Estimates for ideal, clean interfaces

hexagonal TaS$_{2}$(0001) grown on L12-ordered CuAu$_{3}$(110) was studied in surrogate r2SCAN+rVV10, where its work of separation equals 1.25 J/m².
the MoSi$_{2}$(101)/Ru(0001) interface was studied in surrogate r2SCAN+rVV10 (remark: this method has passed no lab check, and failed one on pairs that react), where its work of separation equals 4.6 J/m².
Within surrogate r2SCAN+rVV10, γ-Ni(111) grown on hexagonal LaGa$_{2}$(0001) is found to have a work of separation of 3.73 J/m².
rhombohedral CaPdF$_{6}$(01-12) grown on orthorhombic LaBO$_{3}$(011) was studied in surrogate r2SCAN+rVV10, where its work of separation equals 0.69 J/m².
Within surrogate r2SCAN+rVV10, CsCl-type HoRh(111) grown on α-GaGeTe(0001) (remark: this method failed a lab check: work of separation) is found to have a work of separation of 1.44 J/m².
Within surrogate r2SCAN+rVV10, ReO3-type ScF$_{3}$(110) grown on hexagonal InGaO$_{3}$(11-20) is found to have a work of separation of 1.18 J/m².
Within surrogate r2SCAN+rVV10, the SrHfO$_{3}$(001)/Fe(110) interface (remark: this method failed a lab check: a work of adhesion's change between two substrates) is found to have a work of separation of 1.7 J/m².
Within surrogate r2SCAN+rVV10, the PbWO$_{4}$(101)/AgMg(110) interface (remark: this method failed a lab check: a work of adhesion's change between two substrates) is found to have a work of separation of 0.81 J/m².
Within surrogate r2SCAN+rVV10, Pm-3m LaMg(100) on Cmcm La3TaO7(110) (remark: this method failed a lab check: work of separation) is found to have a work of separation of 1.42 J/m².
Within surrogate r2SCAN+rVV10, tetragonal Pd$_{4}$Se(001) grown on cubic YN(100) (remark: this method failed a lab check: work of separation) is found to have a work of separation of 2.3 J/m².
monoclinic ZnSiO$_{3}$(100) grown on hexagonal K$_{3}$Bi(0001) was studied in surrogate r2SCAN+rVV10, where its work of separation equals 1.49 J/m².
hexagonal SrAg$_{5}$(10-10) grown on tetragonal WSi$_{2}$(001) was studied in surrogate r2SCAN+rVV10, where its work of separation equals 2.11 J/m².
Within surrogate r2SCAN+rVV10, cubic BP(110) grown on cubic Rb$_{2}$Se(110) is found to have a work of separation of 0.64 J/m².
Within surrogate r2SCAN+rVV10, the Li$_{3}$PO$_{4}$(110)/In(101) interface (remark: this method failed a lab check: a work of adhesion's change between two substrates) is found to have a work of separation of 0.33 J/m².
Within surrogate r2SCAN+rVV10, BaSnF6(10-10) on ZnSiN2(010) is found to have a work of separation of 1.65 J/m².
body-centered cubic Na(100) grown on B2 PrCd(100) was studied in surrogate r2SCAN+rVV10, where its work of separation equals 0.84 J/m².
Within surrogate r2SCAN+rVV10, ε-Cu$_{15}$Si$_{4}$(100) grown on rhombohedral LiPb(10-11) is found to have a work of separation of 1.82 J/m².
Within surrogate r2SCAN+rVV10, orthorhombic LaRhO$_{3}$(110) grown on cubic CaS(100) is found to have a work of separation of 1.06 J/m².
fluorite-type PtIn$_{2}$(110) grown on antifluorite Na$_{2}$Te(110) was studied in surrogate r2SCAN+rVV10 (remark: this method failed a lab check: work of separation), where its work of separation equals 0.71 J/m².
Pm-3m ThRh3(100) on P6/mmm VB2(10-12) was studied in surrogate r2SCAN+rVV10, where its work of separation equals 5.6 J/m².
Within surrogate r2SCAN+rVV10, cubic LaRu$_{2}$(100) grown on L12 ThRh$_{3}$(110) is found to have a work of separation of 3.86 J/m².
Within surrogate r2SCAN+rVV10, Pm-3m TiRu(110) on P42/ncm AuBr(001) (remark: this method failed a lab check: work of separation) is found to have a work of separation of 1.68 J/m².
the YSi(010)/K(110) interface was studied in surrogate r2SCAN+rVV10 (remark: this method has passed no lab check, and failed one on pairs that react), where its work of separation equals 0.56 J/m².
Within surrogate r2SCAN+rVV10, Fm-3m TaC(100) on Pm-3m TiRe(100) is found to have a work of separation of 6.81 J/m².